Sr2Fe6Al27 [Fd-3m]; ML-r2SCAN; K_0: 98 GPa
BCoFe3Lu [P6/mmm, no. 191]; ML-r2SCAN; K_0: 155 GPa